Surrogate-model predictions

SnO2, Mo interstitial with charge +4, rutile
functional: ML-r2SCAN
hopping barrier for long-range diffusion: 1.42 eV

ZnS (F-43m), W migration by the interstitial mechanism, zinc-blende, charge 0
functional: ML-predicted HSE06
hopping barrier for long-range diffusion: 1.27 eV

bixbyite In2O3, Cd on the In site paired with a In vacancy in the -4 charge state
functional: ML-predicted HSE06
migration barrier: 2.08 eV

GaSb (F-43m), Zr on the Ga site paired with a Ga vacancy in the 0 charge state, zinc-blende
functional: estimated r2SCAN
diffusion barrier: 1.75 eV

GaN, Au interstitial [-1], wurtzite
functional: ML-predicted r2SCAN
kinetic barrier to long-range diffusion: 0.85 eV

stannous oxide (SnO) (P4/nmm), vanadium interstitial migration, tetragonal, q=+1
functional: ML-HSE06
migration barrier: 0.86 eV

Y2O3, Au on interstitial sites carrying total charge +3, bixbyite
functional: ML-predicted r2SCAN
activation energy for migration: 1.41 eV

Si (Fd-3m), Hf migration by the interstitial mechanism, diamond-cubic, charge +4
functional: estimated HSE06
activation energy for migration: 1.74 eV

Au, In on the Au site paired with a Au vacancy, fcc
functional: ML-estimated r2SCAN
energy barrier for diffusion (excluding formation): 0.79 eV

InP, diffusing Ru interstitials, q = +2, zinc-blende
functional: ML-r2SCAN
energy barrier for diffusion (excluding formation): 1.29 eV

SiC (F-43m), Cr(C) diffusing via V(C) in charge state +1, 3C
functional: estimated r2SCAN
migration enthalpy: 5.99 eV

MoS2, diffusing Re interstitials in charge state +3, bulk 2H
functional: ML-r2SCAN
rate-limiting migration barrier: 1.25 eV

zinc-blende CdTe, +2 state of diffusing S interstitials
functional: estimated r2SCAN
rate-limiting migration barrier: 0.64 eV

Ga2O3, interstitially diffusing Sr [+2], β-phase
functional: estimated r2SCAN
long-range migration barrier: 0.82 eV

HfO2, Mn(i) with charge +1, polar orthorhombic
functional: estimated r2SCAN
energy barrier for diffusion (excluding formation): 2.39 eV

CaF2, interstitial Ga atom [+3], fluorite-type
functional: ML-predicted r2SCAN
migration barrier: 1.89 eV

ZnO, C interstitial [-2], wurtzite
functional: ML-estimated r2SCAN
diffusion barrier: 1.37 eV

WS2 (P63/mmc), Ge interstitial in the +2 charge state, bulk 2H
functional: ML-estimated HSE06
energy barrier for diffusion (excluding formation): 1.26 eV

AlN (P63mc), Pt interstitial [+1], wurtzite
functional: ML-estimated r2SCAN
energy barrier for diffusion (excluding formation): 1.12 eV

anatase TiO2, P(O) diffusing via V(O), q = +1
functional: ML-r2SCAN
activation energy for migration: 2.11 eV

bulk 2H-WSe2, mobile interstitial Sn with charge +2
functional: surrogate r2SCAN
migration barrier: 1.56 eV

ZrO2, Si_i with charge +2, monoclinic
functional: surrogate r2SCAN
migration barrier: 2.56 eV

Al2O3 (C2/m), Co migration by the interstitial mechanism, θ-phase, charge +2
functional: surrogate r2SCAN
migration barrier: 0.43 eV

rutile GeO2, +2 state of interstitially diffusing S
functional: ML-predicted r2SCAN
migration barrier: 1.6 eV